Pm-3m ZrRu(100) with a Fm-3m titanium nitride (100) overlayer, lattice match 3 was studied in ML-r2SCAN+rVV10 (remark: this method failed a lab check), where its ideal work of separation equals 3.4 J m⁻². C2/m NbSb2(001) on I4/mcm Mo2B(101) was studied in ML-r2SCAN+rVV10 (remark: this method failed a lab check), where its ideal work of separation equals 3.9 J m⁻². Within ML-r2SCAN+rVV10, Cmc2_1 strontium bismuth tantalate (110) with a Fm-3m sodium telluride (110) overlayer (remark: this method failed a lab check) is found to have an ideal work of separation of 0.8 J m⁻². P2/c ZnWO4(110) on P6/mmm YSi2(11-20) was studied in ML-r2SCAN+rVV10 (remark: this method failed a lab check), where its ideal work of separation equals 1.3 J m⁻². Pnma magnesium orthosilicate (010) with a Fm-3m niobium carbide (100) overlayer was studied in ML-r2SCAN+rVV10 (remark: this method failed a lab check), where its ideal work of separation equals 1.2 J m⁻². Within ML-r2SCAN+rVV10, Fdd2 PdF4(110) on F-43m BP(110) (remark: this method failed a lab check) is found to have an ideal work of separation of 3.6 J m⁻². I4/mmm Y2BiO2(101) on Fddd TiSi2(111) was studied in ML-r2SCAN+rVV10 (remark: this method failed a lab check), where its ideal work of separation equals 1.2 J m⁻². I-4 boron arsenate (100) with a F-43m NdPdBi(110) overlayer was studied in ML-r2SCAN+rVV10 (remark: this method failed a lab check), where its ideal work of separation equals 1.3 J m⁻². Within ML-r2SCAN+rVV10, P4/mmm MnGa(001) with a P-4m2 Ga2AsP(100) [zincblende (110)] overlayer (remark: this method failed a lab check) is found to have an ideal work of separation of 2.5 J m⁻². R-3m SrCN2(01-12) on I-42m Zr3GeO8(101) was studied in ML-r2SCAN+rVV10 (remark: this method failed a lab check), where its ideal work of separation equals 1.5 J m⁻². Fd-3m La2Hf2O7(110) on P-3m1 CaZn2P2(10-11) was studied in ML-r2SCAN+rVV10 (remark: this method failed a lab check), where its ideal work of separation equals 0.7 J m⁻². Within ML-r2SCAN+rVV10, P4_2/mnm tin dioxide (110) with a Fm-3m silver(110) overlayer, lattice match 4 (remark: this method failed a lab check) is found to have an ideal work of separation of 1.3 J m⁻². Within ML-r2SCAN+rVV10, I4/mmm diplatinum silicide (100) with a Pm-3m cesium chloride (110) overlayer (remark: this method failed a lab check) is found to have an ideal work of separation of 0.5 J m⁻². P-3m1 AgScSe2(0001) with a Fm-3m calcium fluoride (111) overlayer was studied in ML-r2SCAN+rVV10 (remark: this method failed a lab check), where its ideal work of separation equals 0.5 J m⁻². Within ML-r2SCAN+rVV10, P4/nmm bismuth oxyiodide (001) with an I4/mmm Na4OI2(001) overlayer (remark: this method failed a lab check) is found to have an ideal work of separation of 0.2 J m⁻². Within ML-r2SCAN+rVV10, P4/mmm MnIr(110) with a P6_3/mmc manganese antimonide (10-10) overlayer (remark: this method failed a lab check) is found to have an ideal work of separation of 2.7 J m⁻². C2/c lutetium niobate (110) with a R-3c lanthanum aluminate (10-11) overlayer was studied in ML-r2SCAN+rVV10 (remark: this method failed a lab check), where its ideal work of separation equals 2.0 J m⁻². Pnma germanium monosulfide (100) with a F-43m gallium phosphide (110) overlayer was studied in ML-r2SCAN+rVV10 (remark: this method failed a lab check), where its ideal work of separation equals 0.4 J m⁻². Within ML-r2SCAN+rVV10, R-3m calcium cyanamide (01-12) with an I4/mmm Rb2HgO2(001) overlayer (remark: this method failed a lab check) is found to have an ideal work of separation of 0.3 J m⁻². Cmcm YGe(010) with a Fm-3m actinium(111) overlayer was studied in ML-r2SCAN+rVV10 (remark: this method failed a lab check), where its ideal work of separation equals 1.6 J m⁻². P6_3/mmc Al5C3N(0001) with a Pmc2_1 ScAlN2(100) [wurtzite (11-20)] overlayer was studied in ML-r2SCAN+rVV10 (remark: this method failed a lab check), where its ideal work of separation equals 1.5 J m⁻². Fm-3m barium sulfide (100) with an I-43d Cu15Si4(100) overlayer was studied in ML-r2SCAN+rVV10 (remark: this method failed a lab check), where its ideal work of separation equals 1.0 J m⁻². I41/a CaWO4(001) on I4/mmm Na2HgO2(001), fit 2 was studied in ML-r2SCAN+rVV10 (remark: this method failed a lab check), where its ideal work of separation equals 0.5 J m⁻². I4/mmm Pt2Si(112) on Pm-3m CsPbBr3(100) was studied in ML-r2SCAN+rVV10 (remark: this method failed a lab check), where its ideal work of separation equals 0.6 J m⁻².